Estimates for ideal, clean interfaces

compound & method & remark & result \\
\hline
KMgH$_{3}$(110) [Pm$\bar{3}$m] deposited on MgSe(100) [Fm$\bar{3}$m] & ML-estimated r2SCAN+rVV10 & - & separation work 0.68 J m⁻² \\
Mg(10$\bar{1}$0) [P6$_{3}$/mmc] deposited on Pt$_{2}$Te$_{3}$(0001) [R$\bar{3}$m] & ML-estimated r2SCAN+rVV10 & - & separation work 0.83 J m⁻² \\
YCo$_{5}$(11$\bar{2}$1) [P6/mmm] deposited on CuSe$_{2}$(010) [Pnnm] & ML-estimated r2SCAN+rVV10 & - & separation work 2.71 J m⁻² \\
CuAu(101)/ScN(001) & ML-estimated r2SCAN+rVV10 & this method failed its lab check & ideal work of separation (W$_{sep}$) 1.28 J m⁻² \\
Immm V3B4(001) on Pnnm Pd2B(110) & ML-estimated r2SCAN+rVV10 & - & separation work 3.55 J m⁻² \\
Zn(0001)/La$_{2}$SiO$_{5}$($\bar{1}$01) & ML-estimated r2SCAN+rVV10 & this method failed a lab check: a work of adhesion's change between two substrates & ideal work of separation (W$_{sep}$) 0.69 J m⁻² \\
Fe(110) on NiSi2(110) (fluorite structure) & ML-estimated r2SCAN+rVV10 & this method has passed no lab check, and failed one on pairs that react & ideal work of separation (W$_{sep}$) 3.75 J m⁻² \\
TaNi$_{2}$(001) [I4/mmm] deposited on MoS$_{2}$(0001) [R3m] & ML-estimated r2SCAN+rVV10 & this method failed a lab check: work of separation & separation work 1.6 J m⁻² \\
ScPtSb(110) [F$\bar{4}$3m] deposited on LaTaO$_{4}$(001) [P2$_{1}$/c] & ML-estimated r2SCAN+rVV10 & - & separation work 1.38 J m⁻² \\
W$_{2}$B(101) [I4/mcm] deposited on Cs$_{2}$TeCl$_{6}$(100) [Fm$\bar{3}$m] & ML-estimated r2SCAN+rVV10 & this method failed a lab check: work of separation & separation work 0.51 J m⁻² \\
Gd$_{2}$BiO$_{2}$(001) [I4/mmm] deposited on HfW$_{2}$(100) [Fd$\bar{3}$m] & ML-estimated r2SCAN+rVV10 & - & separation work 3.37 J m⁻² \\
Co(111) [Fm$\bar{3}$m] deposited on NbGa$_{3}$(001) [I4/mmm] & ML-estimated r2SCAN+rVV10 & - & separation work 3.74 J m⁻² \\
Bi$_{4}$Se$_{3}$(0001) [R$\bar{3}$m] deposited on SrSiO$_{3}$(10$\bar{1}$) [C2/c] & ML-estimated r2SCAN+rVV10 & this method failed a lab check: work of separation & separation work 0.44 J m⁻² \\
P63mc MoN(10-10) on I-42d AgAlS2(101) & ML-estimated r2SCAN+rVV10 & this method failed a lab check: work of separation & separation work 1.48 J m⁻² \\
MoO$_{2}$(100) [P4$_{2}$/mnm] deposited on ThN(100) [Fm$\bar{3}$m] & ML-estimated r2SCAN+rVV10 & - & separation work 2.57 J m⁻² \\
K$_{2}$Pt(111) [Fm$\bar{3}$m] deposited on CaCrO$_{4}$(110) [I4$_{1}$/amd] & ML-estimated r2SCAN+rVV10 & - & separation work 0.48 J m⁻² \\